# Approximate values from a learned model for real and hypothetical materials

Compound & Space group & Case & Theory & Remark & Result \\
\hline
Rh2Si on 6H-SiC(000-1) & - & - & ML-r²SCAN with HSE06 band edges & this method failed a lab check & n-type Schottky barrier height 0.99 eV \\
ZrHf$_{2}$Sr$_{6}$Ba$_{3}$O$_{15}$ & Cm, monoclinic & La substitutional on Sr ($\mathrm{La_{Sr}}$), at the chemical potential limit most favorable to the defect & ML-r²SCAN with HSE06 band edges & further charges may be stable & defect formation energy at mid-gap -1.39 eV \\
Au$_{5}$Ni$_{10}$Fe$_{3}$Ti$_{2}$ & Cm, monoclinic & (11$\bar{2}$) face & ML-r2SCAN & - & specific surface energy 1.75 J m⁻² \\
Fe impurity in Pd at T = 650 K & - & - & ML-r2SCAN & - & ΔG$_{seg}$ (bulk → GB) -0.08 eV \\
Rh$_{6}$Ni$_{9}$In$_{2}$Ti$_{3}$Sc$_{4}$ & P4/mmm, tetragonal & - & ML-r2SCAN & - & formation enthalpy -0.62 eV atom⁻¹ \\
LaAs3O9 & Cmcm & (131) surface & ML-r2SCAN & - & ionization energy 7.38 eV \\
crystalline NbAgN2 on amorphous ZrO2 & - & - & ML-r2SCAN & a learned potential made the glass; this method failed a lab check & eWF 4.20 eV \\
Pt$_{2}$Co$_{3}$Fe$_{3}$Sc$_{4}$Hf$_{4}$ & I4/mmm, tetragonal & - & ML-r2SCAN & - & elastic shear modulus 72 GPa \\
PtSnCa$_{2}$O$_{6}$ & P2$_{1}$/c, monoclinic & - & ML-r2SCAN & - & formation enthalpy -2.11 eV atom⁻¹ \\
Po$_{24}$AsAtI$_{4}$ & I$\bar{4}$2m, tetragonal & - & ML-r²SCAN+rVV10 & - & effective mass of a hole (m*$_{h}$) 0.48 mₑ \\
calcium oxide (CaO) & Fm$\bar{3}$m, cubic & La substitutional on Ca ($\mathrm{La_{Ca}}$) & ML-HSE06 & further charges may be stable & charge-state transition level (+1/0) referenced to the VBM 5.36 eV \\
InCuGe$_{2}$P$_{4}$ & P2$_{1}$2$_{1}$2$_{1}$, orthorhombic & - & ML-r²SCAN+rVV10 & - & effective mass of a hole (m*$_{h}$) 0.46 mₑ \\
KSeAsO$_{6}$ & P$\bar{1}$, triclinic & - & ML-r2SCAN & - & effective mass of a hole (m*$_{h}$) 10.0 mₑ \\
1L-HfSe$_{2}$/TiN(100) & - & - & ML-r²SCAN+rVV10 & - & ideal work of separation (unrelaxed) 0.90 J m⁻² \\
AlTiSb & P2$_{1}$/c, monoclinic & - & ML-r2SCAN & - & plasma frequency 2.72 eV \\
Ba$_{x}$Sr$_{1-x}$ZrO$_{3}$ (x = 0.5)/BaZr$_{x}$Sn$_{1-x}$O$_{3}$ (x = 0.5) interface on a (001) NdScO$_{3}$ substrate & - & - & an ML model of a dielectric-dependent hybrid with spin–orbit coupling & this method failed a lab check & VBO (Ba$_{0.5}$Sr$_{0.5}$ZrO$_{3}$ − BaZr$_{0.5}$Sn$_{0.5}$O$_{3}$) 0.13 eV \\
amorphous Ge26In74 & - & - & ML-r²SCAN with HSE06's shift & a learned potential made the glass; this method failed a lab check & predicted Tauc gap 0.58 eV \\
tungsten (W) & - & Fe in dilute solid solution & ML-r2SCAN & - & dissolution energy from the elemental solute 0.96 eV \\
Sn$_{13}$In$_{3}$Zn$_{2}$Sb$_{7}$ & Cc, monoclinic & - & ML-r2SCAN & - & intrinsic resistivity at 300 K 83 μΩ·cm \\
Co$_{2}$Ta$_{3}$ & I4/mmm, tetragonal & (001) face & ML-r2SCAN & - & work function Φ 4.50 eV \\
1L-ZrNCl/Cd(0001) & - & - & ML-r²SCAN+rVV10 & - & ideal work of separation (unrelaxed) 0.36 J m⁻² \\
Ni(111)/MoSi$_{2}$(101) interface & - & - & ML-r²SCAN+rVV10 & this method failed a lab check & interfacial work of separation 4.33 J m⁻² \\
ScWC & Pnma, orthorhombic & neutral Sc vacancy ($\mathrm{V_{Sc}}$), Sc-rich & ML-r2SCAN & - & E$_{f}$ 4.25 eV \\
HSn2O2(PO4) & C2/c & - & ML-r2SCAN & - & average electron effective mass 0.65 mₑ \\
Ru$_{3}$Sr & R$\bar{3}$m, rhombohedral & (10$\bar{1}$1) face & ML-r2SCAN & - & work function Φ 2.39 eV \\
Ti$_{2}$Sc$_{4}$YCsN$_{8}$ & R$\bar{3}$m, rhombohedral & - & ML-r²SCAN, quasi-harmonic to first order & - & mean linear thermal expansion coefficient at 300 K from r2SCAN 10.3 10⁻⁶/K \\
LiK$_{2}$HBr$_{4}$O$_{12}$ & P3$_{2}$21, trigonal & (01$\bar{1}$1) face & ML-r2SCAN & - & specific surface energy 0.18 J m⁻² \\
LiLaAg2Sb2S7 & Pmn21 & - & ML-r2SCAN & - & mean κ$_{lat}$ at 300 K with no phonon–isotope scattering (r2SCAN phonon BTE) 0.60 W/m·K \\
Cd$_{2}$BaSb$_{2}$ & P$\bar{3}$m1, trigonal & (0001) face, from the bulk band edges & ML-HSE06 & - & ionization energy 4.47 eV \\
In$_{x}$Ga$_{1-x}$P (x = 0.25)/In$_{x}$Ga$_{1-x}$As (x = 0.0625) interface on a (001) GaAs substrate & - & - & ML-HSE06 with spin–orbit coupling & this method failed a lab check & CBO (In$_{0.0625}$Ga$_{0.9375}$As − In$_{0.25}$Ga$_{0.75}$P) -0.34 eV \\
Tb14W5O36 & P2/m & - & ML-r2SCAN & - & ε(0) 22.4 \\
Al$_{2}$Ti$_{2}$Ca$_{8}$Si$_{2}$O$_{19}$ & P6$_{3}$, hexagonal & - & ML-r2SCAN & - & predicted band gap 3.88 eV \\